Approximate values from a learned model for real and hypothetical materials (not first-principles results)

1. orthorhombic TaHf<sub>3</sub>N (space group Cmcm): ML-r2SCAN, quasi-harmonic to first order mean linear thermal expansion coefficient at 300 K from r2SCAN 6.4 ppm/K
2. monoclinic Al<sub>5</sub>O<sub>7</sub> (space group C2/m): ML-r2SCAN, quasi-harmonic to first order mean linear thermal expansion coefficient at 300 K from r2SCAN 5.6 ppm/K
3. tetragonal Y<sub>6</sub>Si<sub>6</sub>Mo<sub>5</sub>Pd<sub>16</sub>Pt<sub>4</sub> (space group P4/mmm): ML-r2SCAN, quasi-harmonic to first order mean linear thermal expansion coefficient at 300 K from r2SCAN 9.5 ppm/K
4. hexagonal BaTi<sub>4</sub>N<sub>6</sub> (space group P6<sub>1</sub>): ML-DFT-r2SCAN mean linear CTE at 300 K 5.5 ppm/K
5. hexagonal Pt<sub>3</sub>Ga (space group P6<sub>3</sub>/mmc): ML-DFT-r2SCAN mean linear CTE at 300 K 10.8 ppm/K
6. orthorhombic AuZnSi (space group Pnma): ML-DFT-r2SCAN mean linear CTE at 300 K 15.2 ppm/K
7. BaSr2O3 (space group Fddd): ML-r2SCAN, quasi-harmonic to first order mean linear thermal expansion coefficient at 300 K from r2SCAN 13.5 ppm/K
8. trigonal GdNb<sub>21</sub>Fe<sub>7</sub>Ni<sub>2</sub> (space group P3): ML-DFT-r2SCAN mean linear CTE at 300 K 7.1 ppm/K